Calculated results with some random noise added

Calculations on the O vacancy in rock-salt MgO with approximate HSE06 yield a +1/0 level relative to the VBM of 3.97 eV.

Calculations on zirconium on the hafnium site beside sulfur substituting for oxygen in monoclinic HfO2 with approximate HSE06 yield a E(+4/+2) − E_VBM of 1.41 eV.

With approximate HSE06, we obtain for the Au_Si-B_Si pair in diamond cubic Si a (+1/0) level measured from the valence band maximum of 0.66 eV.

With approximate HSE06, we obtain for the Mg-on-Zr substitution with Ti occupying one Zr site as its nearest neighbour in monoclinic ZrO2 in P21/c a transition level above valence band (-2/-3) of 4.26 eV.

Calculations on Mg on Al's site in theta-Al2O3 with approximate HSE06 yield a transition level above valence band (0/-1) of 0.42 eV.

Calculations on the F_O-Ga_Sn pair in litharge-type SnO with approximate HSE06 yield a ε(+2/0) above the valence band maximum of 0.15 eV.

Calculations on a nearest-neighbor pair of Fe substituting for Ga and C at a N site in hexagonal GaN with approximate HSE06 yield a E(0/-1) − E_VBM of 1.93 eV.

Calculations on B on Si's site in 3C-SiC in F-43m with approximate HSE06 (remark: at or just beyond a band edge in HSE06) yield an energy of the +1/0 transition above the valence band top of -0.3 eV.

Calculations on Al substituting for Si and the Al_Si substitutional defect side by side in alpha-quartz SiO2 in P3221 with approximate HSE06 yield a ε(0/-1) − E_V of 1.09 eV.

Calculations on Sn on the Si site in β-Si3N4 with approximate HSE06 yield a thermodynamic charge transition level (0/-2) from the valence band of 4.05 eV.

With approximate HSE06, we obtain for Li on Ga's site next to Li on Ga's site in β-Ga2O3 a position of the 0/-1 level above the VBM of 1.89 eV.